Estimates from a network trained on simulations

ML-r2SCAN run on Si(001)/NiGa interface finished: specific interface energy γi = 0.63 J/m^2
ML-r2SCAN run on TiPd4Sn [C2/m] finished: bulk elastic modulus = 165 GPa
ML-r2SCAN+rVV10 with HSE06 band edges run on MgV2O6(001) (C2/m)/ZnS(100) (F-43m) heterostructure, fit 2 finished: barrier height for holes going from MgV2O6 to ZnS = -2.20 eV
ML-r2SCAN run on ScGa3C3 (11-20) surface [P63/mmc], from the bulk band edges finished: E_vac − E_VBM = 4.23 eV